We used a machine-learned model to estimate what the named method would give for every value below; these are not calculations or measurements. Some random noise has been added.

For an interface between Gd₃Si₅ (AlB2 type with ordered vacancies) and Ge(111) containing a substitutional beryllium atom (remark: an idealized interface), the segregation energy (final minus initial energy as the dopant leaves the semiconductor interior for the best interface site) at the estimated r²SCAN level of theory is -0.6 eV.
In the case of Sb on Ge's site next to interstitial Ta in zinc-blende SiGe (F-43m, an ordered alloy), the association energy for neutral defects (energy cost of separating the pair) from estimated HSE is 0.2 eV.
For the Pt(001)/Pd-terminated PdCoO₂(0001) interface with chlorine at an areal density of 4.9 nm^-2 (remark: not checked against measurements), the estimated r²SCAN work of adhesion (energy per area to part the interface into relaxed surfaces, leaving the impurity where the energy is lower) is 0.6 J m-2.
For the Nb_Mo-Ru_Mo complex in 2H-moly disulfide, the binding energy (positive if they attract) (between neutral defects) at the estimated HSE level of theory is 0.4 eV.
The entry for Cu(111) deposited over fluorine at a dose of 1.2e15 cm^-2 on Pd₂Si(101̄1) (remark: this method has passed no lab check, and failed one on pairs that react) records the estimated r2SCAN+rVV10 impurity-modified work of separation as about 0.77 J m-2.
If estimated r²SCAN is used for substitutional phosphorus located at the Si(110)/ScSn₂ (relaxed from COD 2003934) boundary (remark: an idealized interface), the resulting dopant segregation energy (best interface site relative to the semiconductor interior, negative if the interface is preferred) is -0.67 eV.
The estimated r²SCAN value of the interfacial dopant segregation energy for sulfur occupying one Si site at the interface that SiGe(100) forms with YSi (remark: an idealized interface) is -4.2 eV.
In estimated HSE, the binding energy (energy released on pairing) for neutral pair from neutral constituents associated with the (Na_i + Ti_i) complex in diamond (carbon) is 4.7 eV.
Estimated r²SCAN predicts the best-site segregation energy (interface minus semiconductor interior) for an extra gold atom between lattice sites at the interface that Si(110) forms with Pt (remark: an idealized interface) to be -3.0 eV.
The relaxed adhesion energy (work per area to split the interface, minimized over which surface keeps the impurity) for the Mg(0001)-on-TiB(210) interface carrying carbon at a coverage of 0.89 ML (remark: not checked against measurements), according to estimated r²SCAN, is 1.9 J m-2.
According to estimated HSE, the binding energy (neutral pair from neutral constituents, isolated defects minus complex) for interstitial Ag paired with interstitial Li in Si-I equals 0.33 eV.
What does estimated HSE give for the binding energy (positive if they attract) (between neutral defects) of Sb on As's site next to interstitial Ru in zinc-blende AlAs (F-43m)? about 0.6 eV.
